Read every value below as a machine-learned estimate of what the stated method would give, not as a calculation or measurement. Some random noise has been added.

The ML-predicted r2SCAN+rVV10 prediction for the relaxed interfacial work of separation of the Cu(111)/HfSiO4(100) (zircon structure) stack with 3.8 atoms of B per square nanometre between the layers (remark: this method failed a lab check: a work of adhesion's change between two substrates) is 0.9 J/m2.
Property: relaxed adhesion energy (work per area to split the interface, minimized over which surface keeps the impurity); system: a layer of Ag(111) on a substrate of γ-LiAlO2-type LiAlO2(100) with H impurities at 4.7e14 cm⁻² sandwiched between them (remark: not checked against measurements); ML-predicted r2SCAN value: 0.28 J/m².
The table lists the ML-predicted r2SCAN+rVV10 work of separation (relaxed, with the impurity staying on whichever surface gives the lower energy) for Ni(111) on ZrO2(100) (polar orthorhombic hafnia structure) with 0.27 ML of C trapped beneath the film (remark: this method failed a lab check: a work of adhesion's change between two substrates) as 1.2 J/m2.
ML-predicted r2SCAN+rVV10 puts the work of separation after relaxation for Pt(001) on PtCoO2(11-20) (delafossite structure) with 1.3e15 atoms/cm² of Mg between them (remark: this method has passed no lab check, and failed one on pairs that react) at about 3.0 J/m².
For the Au(111)/NiGe(011) (MnP structure) junction incorporating B at 12.2 atoms per nm² (remark: this method has passed no lab check, and failed one on pairs that react), the ML-predicted r2SCAN+rVV10 interfacial work of separation is 1.55 J/m².
The ML-predicted r2SCAN+rVV10 interfacial work of separation (both surfaces relaxed, impurity retained by the one that binds it more strongly) for Ru(0001)/SrO(001) (rock salt structure) with 1.1e15 atoms/cm² of P between film and substrate (remark: this method failed a lab check: a work of adhesion's change between two substrates) is 0.78 J/m2.
When Sb(0001) deposited over 1.2e15 S atoms per square centimetre on monazite-type LaPO4(010) (remark: this method failed a lab check: a work of adhesion's change between two substrates) is treated with ML-predicted r2SCAN+rVV10, the work of separation (relaxed separated slabs minus the joined interface, per unit area, with the impurity on its preferred side) is about 0.54 J/m².
The table lists the ML-predicted r2SCAN+rVV10 impurity-modified work of separation for TiN(001)/Al-ended 211 MAX-type Ti2AlC(0001) with an amount of H equivalent to 1/2 ML between film and substrate (remark: this method has passed no lab check, and failed one on pairs that react) as 1.1 J/m2.
Modelling a film of CoAl(110) on LiAlO2(100) (γ-LiAlO2 structure) with H at a dose of 7.3e14 cm^-2 at the interface (remark: this method failed a lab check: a work of adhesion's change between two substrates) with ML-predicted r2SCAN+rVV10, one finds that the relaxed film-substrate work of separation is 0.56 J/m².
Evaluating the work of separation (relaxed, with the impurity staying on whichever surface gives the lower energy) for Al3Sc(111) in contact with Ti-ended aluminium diboride-type TiB2(0001) across an interface containing a sheet density of 6.8e14 C atoms per cm² (remark: not checked against measurements) with ML-predicted r2SCAN gives 3.8 J/m2.
The ML-predicted r2SCAN functional places the relaxed film-substrate work of separation for the Ag(111)/NiSi2(111) (fluorite structure) interface with 8.0 atoms/nm² of O (remark: not checked against measurements) at 1.0 J/m2.
For the impurity-modified work of separation of a film of Pd(001) on M′-fergusonite-type YTaO4(010) with C at 2.8 atoms per nm² at the interface (remark: not checked against measurements), ML-predicted r2SCAN yields 0.50 J/m2.
Modelling a film of Au(001) on rock salt-type VC(001) with 0.45 ML of F at the interface (remark: this method has passed no lab check, and failed one on pairs that react) with ML-predicted r2SCAN+rVV10, one finds that the relaxed film-substrate work of separation is 1.0 J/m².
